Surrogate-model predictions

Within estimated HSE06, the complex formed by a tin substitutional on germanium and a fluorine substitutional on silicon (SnGe–FSi) in zinc blende Si0.5Ge0.5 (alloy in an ordered configuration) is found to have an E_bind (positive = bound) for F_Si³⁺ + Sn_Ge⁰ ⇌ (F_Si-Sn_Ge)³⁺ of 0.46 eV.

The complex formed by a zirconium-site vacancy and an arsenic substitutional on oxygen (VZr–AsO) in baddeleyite (zirconium(IV) oxide) was studied in ML-HSE06, where its E_bind (positive = bound) for EF at midgap equals 4.49 eV.

Within ML-HSE06, the complex formed by an interstitial hydrogen atom and an yttrium substitutional on silicon (H_i–Y_Si) in quartz (silicon(IV) oxide) [P3221] is found to have an E_bind (positive = bound) for Y_Si⁰ + H_i⁺ ⇌ (Y_Si-H_i)⁺ of 1.35 eV.

The complex formed by an interstitial hydrogen atom and a calcium substitutional on tin (H_i–Ca_Sn) in cassiterite (tin(IV) oxide) was studied in estimated HSE06, where its E_bind (positive = bound) for Ca_Sn²⁻ + H_i⁺ ⇌ (Ca_Sn-H_i)⁻ equals 1.4 eV.

The complex formed by an interstitial nickel atom and a selenium substitutional on nitrogen (Ni_i–Se_N) in GaN (gallium mononitride) was studied in ML-HSE06, where its E_bind (positive = bound) for Se_N⁺ + Ni_i²⁺ ⇌ (Se_N-Ni_i)³⁺ equals -1.08 eV.

Within ML-predicted HSE06, the complex formed by a silicon substitutional on oxygen and a molybdenum substitutional on lanthanum (SiO–MoLa) in rhombohedral lanthanum aluminium oxide [R-3c] is found to have an E_bind (positive = bound) for neutral pair from neutral constituents of 2.01 eV.

The complex formed by a niobium substitutional on silicon and a carbon substitutional on oxygen (NbSi–CO) in HfSiO4 (hafnium(IV) silicate) [I41/amd] was studied in surrogate HSE06, where its E_bind (positive = bound) for C_O⁰ + Nb_Si⁺ ⇌ (C_O-Nb_Si)⁺ equals 0.95 eV.

The complex formed by a molybdenum substitutional on gallium and a carbon substitutional on oxygen (MoGa–CO) in beta-gallium sesquioxide was studied in surrogate HSE06, where its E_bind (positive = bound) for neutral pair from neutral constituents equals 0.9 eV.

Within estimated HSE06, the complex formed by a tungsten substitutional on hafnium and a silicon substitutional on hafnium (WHf–SiHf) in ferroelectric orthorhombic hafnium(IV) oxide is found to have an E_bind (positive = bound) for Si_Hf⁰ + W_Hf⁻ ⇌ (Si_Hf-W_Hf)⁻ of 0.17 eV.

C on O's site next to interstitial Na in HfZrO4 [Pc] (an ordered alloy) was studied in surrogate HSE06, where its E_bind (positive = bound) for C_O⁶⁺ + Na_i⁺ ⇌ (C_O-Na_i)⁷⁺ equals -0.55 eV.

Within ML-predicted HSE06, the complex formed by an interstitial lithium atom and a phosphorus substitutional on carbon (Li_i–P_C) in 4H-carborundum [P63mc] is found to have an E_bind (positive = bound) for P_C⁺ + Li_i⁻ ⇌ (P_C-Li_i)⁰ of 0.9 eV.

Within surrogate HSE06, the complex formed by an interstitial iron atom and a lithium substitutional on aluminum (Fe_i–Li_Al) in AlN (aluminium nitride) is found to have an E_bind (positive = bound) for neutral pair from neutral constituents of 5.17 eV.

Within surrogate HSE06, the complex formed by an yttrium substitutional on aluminum and a silicon substitutional on oxygen (YAl–SiO) in alpha-aluminum(III) oxide is found to have an E_bind (positive = bound) for EF at midgap of 0.52 eV.

The complex formed by a germanium substitutional on boron and a boron-on-nitrogen antisite defect (GeB–BN) in hexagonal boron nitride was studied in ML-estimated HSE06, where its E_bind (positive = bound) for B_N⁻ + Ge_B⁺ ⇌ (B_N-Ge_B)⁰ equals 2.72 eV.

Within ML-estimated HSE06, the complex formed by a magnesium substitutional on molybdenum and a gallium substitutional on molybdenum (MgMo–GaMo) in molybdenite (moly disulfide) [P63/mmc] is found to have an E_bind (positive = bound) for Ga_Mo⁻ + Mg_Mo²⁻ ⇌ (Ga_Mo-Mg_Mo)³⁻ of -0.02 eV.

Within estimated HSE06, the complex formed by an interstitial hydrogen atom and a titanium substitutional on gallium (H_i–Ti_Ga) in GaAs (gallium monoarsenide) is found to have an E_bind (positive = bound) for Ti_Ga⁺ + H_i⁻ ⇌ (Ti_Ga-H_i)⁰ of 1.02 eV.

Within ML-predicted HSE06, the complex formed by substitutional cobalt and substitutional boron (CoC–BC) in diamond (carbon) is found to have an E_bind (positive = bound) for B_C⁻ + Co_C⁻ ⇌ (B_C-Co_C)²⁻ of -1.74 eV.

The complex formed by a selenium-site vacancy and a niobium substitutional on zinc (VSe–NbZn) in ZnSe (zinc monoselenide) was studied in ML-predicted HSE06, where its E_bind (positive = bound) for Nb_Zn⁰ + V_Se⁰ ⇌ (Nb_Zn-V_Se)⁰ equals 0.78 eV.

The complex formed by an interstitial potassium atom and a boron substitutional on silicon (K_i–B_Si) in beta-trisilicon tetranitride [P63/m] was studied in estimated HSE06, where its E_bind (positive = bound) for neutral pair from neutral constituents equals 5.67 eV.

Mg on Ga's site next to a vacancy of P in zinc-blende GaP [F-43m] was studied in ML-estimated HSE06, where its E_bind (positive = bound) for Mg_Ga⁻ + V_P³⁺ ⇌ (Mg_Ga-V_P)²⁺ equals 1.34 eV.

The complex formed by an yttrium substitutional on germanium and a boron substitutional on germanium (YGe–BGe) in quartz-type germanium(IV) oxide was studied in ML-predicted HSE06, where its E_bind (positive = bound) for Fermi level at the host's own trapped hole's level equals 1.1 eV.

The complex formed by an interstitial copper atom and a bromine substitutional on tellurium (Cu_i–Br_Te) in CdTe (cadmium(II) telluride) was studied in ML-predicted HSE06, where its E_bind (positive = bound) for EF at the VBM equals -0.21 eV.

The complex formed by an interstitial cobalt atom and a tin substitutional on indium (Co_i–Sn_In) in cubic diindium trioxide was studied in estimated HSE06, where its E_bind (positive = bound) for Sn_In⁺ + Co_i²⁺ ⇌ (Sn_In-Co_i)³⁺ equals -0.85 eV.

Within estimated HSE06, the complex formed by an interstitial lithium atom and a nitrogen substitutional on selenium (Li_i–N_Se) in 2H-tungsten(IV) selenide is found to have an E_bind (positive = bound) for N_Se⁻ + Li_i⁺ ⇌ (N_Se-Li_i)⁰ of 0.7 eV.